| compound | symmetry | method | remark | estimated band gap [eV] |
|---|---|---|---|---|
| monoclinic Mn3HPdF7 | C2/m, monoclinic | ML-HSE06 | - | 2.59 |
| rhombohedral Cs2HGdI6 | R-3m, rhombohedral | ML-HSE06 | - | 3.33 |
| monoclinic Rb2SmReN4 | Pc, monoclinic | ML-DD-r²SCANH | 4f levels left out | 3.70 |
| orthorhombic Gd4Lu2Sc6O17 | I2_12_12_1, orthorhombic | ML-HSE06 | - | 1.57 |
| monoclinic K5La3Y2Sn5Se15 | P2_1/m, monoclinic | ML-HSE06 | - | 1.37 |
| monoclinic K2Pu2ZrSe6 | C2/m, monoclinic | ML-HSE06 | - | 1.88 |
| monoclinic ZnInBS4 | P2_1/m, monoclinic | ML-HSE06 | - | 2.71 |
| monoclinic LaAgMgTeO6 | P2_1, monoclinic | ML-GW (G₀W₀@r²SCAN) | - | 4.04 |
| Hf3Zr12WO32 | P1 | ML-HSE06 | - | 2.45 |
| tetragonal Na2CuCN2 | P4/nmm, tetragonal | ML-HSE06 | - | 1.40 |
| TlYBeF6 | P21/m | ML-HSE06 | - | 6.67 |
| orthorhombic Rb2LiSrBr5 | Cmc2_1, orthorhombic | ML-HSE06 | - | 5.42 |
| monoclinic La4CSe3 | P2/c, monoclinic | ML-HSE06 | - | 0.00 |
| orthorhombic BaCdHfTe4 | Ama2, orthorhombic | ML-HSE06 | - | 2.02 |
| trigonal BaCo2(PO4)2 | P-3, trigonal | ML-HSE06 | - | 5.03 |
| PdPtZn | P-62m | ML-HSE06 | - | 0.00 |
| orthorhombic InGe3P | Imm2, orthorhombic | ML-HSE06 | - | 0.80 |
| tetragonal Zn4CoS5 | I-4, tetragonal | ML-evGW0 | - | 3.09 |
| KCdCl3 | Pnma | ML-HSE06 | - | 5.02 |
| orthorhombic Cu2VO3 | Pccm, orthorhombic | ML-evGW0 | - | 0.96 |
| monoclinic PdZr7O16 | Cc, monoclinic | ML-HSE06 | - | 3.25 |
| orthorhombic H27C26N3O12 | Cmm2, orthorhombic | ML-HSE06 | - | 3.41 |
| tetragonal Na2CaV4O12 | P4/nbm, tetragonal | ML-HSE06 | - | 4.47 |
| monoclinic ordered Al2Te2Se0.875S0.125 | P2_1, monoclinic | ML-HSE06 | - | 2.55 |
| triclinic Gd4PdO7 | P-1, triclinic | ML-HSE06 | - | 2.71 |
| Li3VS4 | I-42m | ML-DD-RSH-CAM | - | 3.62 |
| orthorhombic LaBiSbN | C222_1, orthorhombic | ML-HSE06 | - | 0.00 |
| orthorhombic NaGaZrS4 | Pnma, orthorhombic | ML-HSE06 | - | 2.15 |
| trigonal Ga5As5H5I2BrF2 | P3m1, trigonal | ML-HSE06+D3 | - | 1.43 |
| trigonal Ba7InBi16O48 | P-31m, trigonal | ML-HSE06 | - | 0.11 |
| BiSnVO6 | P42nm | ML-HSE06 | - | 2.20 |
| rhombohedral FrLiSr2Cl6 | R-3, rhombohedral | ML-HSE06 | - | 6.51 |